Estimates, from a fitted model

For each compound: ML-estimated volume per atom V₀ [Å³]; ML-estimated linear thermal expansion coefficient [ppm/K]; ML-estimated formation enthalpy [eV/atom]; ML-estimated Debye temperature [K]; ML-estimated room-temperature thermal conductivity [W/(m K)]
CuH9C3NF2O2 (P21/c), 8.83 24 -0.68 343 1.52
Rh31Ga12, 13.85 11 -0.39 336 16.1
Ge9Al2Si8H8O32, 12.82 11 -2.15 401 2.34
Na3Li3Co2Br12, 26.4 32 -1.34 167 0.77
CsAlH4, 19.84 30 -0.31 189 2.22
BF2H2IN2O3, 13.42 32 -0.89 209 1.22
TmNdS3 (Pnma), 22.8 12 -2.35 283 1.33
Hg3Ga2Pt2, 18.60 14 -0.34 189 21.9